Wherever a method is named below, the value is a machine-learned estimate of what it would give, not a calculation or measurement. Some random noise has been added.

Question: For a film of Mo(110) on baddeleyite-type HfO2(111) with N at an areal density of 10.3 nm^-2 at the interface (remark: not checked against measurements), what is the work of separation (relaxed, with the impurity staying on whichever surface gives the lower energy) in ML-predicted r2SCAN? Answer: 0.3 J/m².
ML-predicted r2SCAN+rVV10 relaxed separation work for a film of AgMg(110) on Mg-ended aluminium diboride-type MgB2(0001) with an amount of H equivalent to 0.83 ML at the interface (remark: this method has passed no lab check, and failed one on pairs that react): about 1.0 J/m2.
According to ML-predicted r2SCAN, the relaxed separation work for Au(111) bonded to KCl(001) (rock salt structure) with Cl at 2.6 atoms per nm² in between (remark: not checked against measurements) equals 0.1 J/m².
Density functional theory with ML-predicted r2SCAN+rVV10 puts the interfacial work of separation (both surfaces relaxed, impurity retained by the one that binds it more strongly) for Sn(100) in contact with Co-ended FeSi-type CoSi(111) across an interface containing 12.1 atoms of B per square nanometre (remark: this method has passed no lab check, and failed one on pairs that react) at about 1.0 J/m2.
Within ML-predicted r2SCAN, the separation energy per unit area (after relaxation, impurity kept on the side that minimizes the energy) for TiN(001) bonded to rutile-type TiO2(100) with 2.5e14 Cl atoms per square centimetre in between (remark: not checked against measurements) comes to 0.7 J/m2.
With ML-predicted r2SCAN, the separation energy per unit area (after relaxation, impurity kept on the side that minimizes the energy) for an overlayer of Cu(111) on monoclinic tungsten trioxide-type WO3(010) with B at an areal density of 2.7 nm^-2 at the buried interface (remark: not checked against measurements) is 0.3 J/m².
